Estimates, from a fitted model

For each compound: ML-estimated band gap [eV]; ML-estimated melting temperature T_m [K]; ML-estimated Debye temperature [K]
rhombohedral SiNF [R$\bar{3}$m]: 6.53 1213 641
Ga$_{11}$Ba$_4$ClO$_{20}$: 4.64 1810 389
strontium tin aluminum oxide (SrSn$_{0.85}$Al$_{0.15}$O$_3$): 4.32 2041 509
InAg$_{1.75}$Sb$_{5.75}$S$_{5.5}$Se$_{5.5}$: 1.21 805 185
Cu2.06Zn1.02Ge0.57Si0.246Hf0.164Se4: 1.59 1191 257
Na$_{13}$P$_4$N$_{10}$F$_3$: 3.99 1160 509
chromium bismuth selenide (CrBiSe$_3$): 0.38 1173 206
FePb2(CSb)6: 0.91 967 211